Estimated by a model fitted to DFT

ML-r2SCAN+rVV10 predicts that Ir3Si(101) deposited on IrGe(001) has a work of separation of 3.46 J/m². ML-r2SCAN+rVV10 gives P63/mmc Ti(0001) on Fm-3m TbN(100) (remark: this method failed a lab check: work of separation) a work of separation of 3.27 J/m². ML-r2SCAN+rVV10 predicts that Ta3Al2C(110) deposited on Mo3Te4(11-20) has a work of separation of 2.31 J/m². ML-r2SCAN+rVV10 gives rhombohedral LaAlO3(10-11) deposited on La2O2S(0001) a work of separation of 0.97 J/m². ML-r2SCAN+rVV10 predicts that rhombohedral CuAlO2(01-12) deposited on AlGaAs2(100) [zincblende (110)] has a work of separation of 0.7 J/m². ML-r2SCAN+rVV10 predicts that Pca21 HfO2(100) on P63mc MgTe(10-10) has a work of separation of 0.46 J/m². ML-r2SCAN+rVV10 predicts that P-31m Ta2N(10-10) on Pm-3m LiTl(110) has a work of separation of 2.29 J/m². ML-r2SCAN+rVV10 gives the NiAl(110)/orthorhombic perovskite-structured CaZrO3(001) interface (remark: this method failed a lab check: a work of adhesion's change between two substrates) a work of separation of 1.35 J/m². ML-r2SCAN+rVV10 gives P-62m Pd2Ge(10-10) on I4/mmm VNi3(001) a work of separation of 4.17 J/m². ML-r2SCAN+rVV10 gives V3Ge(100) deposited on TbTe(100) a work of separation of 1.72 J/m². ML-r2SCAN+rVV10 predicts that AgI(110) deposited on GaAs(110) has a work of separation of 0.39 J/m². ML-r2SCAN+rVV10 gives HfMo2(110) deposited on NaAlF4(010) (remark: this method failed a lab check: work of separation) a work of separation of 0.6 J/m². ML-r2SCAN+rVV10 gives Fd-3m TiW(100) [bcc (100)] on Fm-3m NiSi2(111) a work of separation of 4.24 J/m². ML-r2SCAN+rVV10 predicts that P63/mcm Nb5N6(10-10) on I4/mmm In(110) has a work of separation of 2.12 J/m². ML-r2SCAN+rVV10 predicts that Fm-3m Au(110) on P-31c Ti6O(10-10) has a work of separation of 4.66 J/m². ML-r2SCAN+rVV10 predicts that BaSnO3(100) deposited on SrAs(10-10) has a work of separation of 2.02 J/m². ML-r2SCAN+rVV10 predicts that Cd(0001) deposited on CuAlS2(110) (remark: this method failed a lab check: work of separation) has a work of separation of 0.46 J/m². ML-r2SCAN+rVV10 predicts that PtSe2(0001) deposited on Ag2MoO4(111) (remark: this method failed a lab check: work of separation) has a work of separation of 0.52 J/m². ML-r2SCAN+rVV10 gives I4/mcm Nb5Ge3(110) on R-3m PtCoO2(0001) a work of separation of 6.45 J/m². ML-r2SCAN+rVV10 predicts that the V(110)/TiO2-terminated cubic perovskite-structured BaTiO3(001) interface (remark: this method failed a lab check: a work of adhesion's change between two substrates) has a work of separation of 3.42 J/m². ML-r2SCAN+rVV10 gives Na(100) deposited on Ti8C5(01-12) a work of separation of 0.85 J/m². ML-r2SCAN+rVV10 predicts that TaMoN(001) deposited on LaRh(010) has a work of separation of 1.41 J/m². ML-r2SCAN+rVV10 predicts that Pd(111) on Ti2N(101) (anti-rutile structure) (remark: this method has passed no lab check, and failed one on pairs that react) has a work of separation of 4.1 J/m². ML-r2SCAN+rVV10 predicts that Fm-3m TaN(100) on Fm-3m Ir2P(100) has a work of separation of 4.66 J/m². ML-r2SCAN+rVV10 predicts that Ta2C(0001) deposited on Cr3C2(001) has a work of separation of 5.35 J/m². ML-r2SCAN+rVV10 predicts that NiSi2(110) deposited on Rb2HgO2(001) (remark: this method failed a lab check: work of separation) has a work of separation of 0.35 J/m². ML-r2SCAN+rVV10 predicts that R-3c Ga2O3(0001) on R-3c NaNO3(0001) has a work of separation of 0.54 J/m². ML-r2SCAN+rVV10 gives P63/mmc Co(0001) on P6/mmm LaGa2(10-12) a work of separation of 2.69 J/m². ML-r2SCAN+rVV10 predicts that P-3m1 Er2O2Se(0001) on I4/mmm Cs2HgO2(101) has a work of separation of 0.22 J/m². ML-r2SCAN+rVV10 gives P63/mmc Ti3AlC2(0001) on Im-3m Cr(111) a work of separation of 3.25 J/m². ML-r2SCAN+rVV10 predicts that Hf(0001) deposited on TiAl(110) has a work of separation of 3.8 J/m². ML-r2SCAN+rVV10 gives Fm-3m Ag(100) on P4/mmm NbRu(101) a work of separation of 2.83 J/m².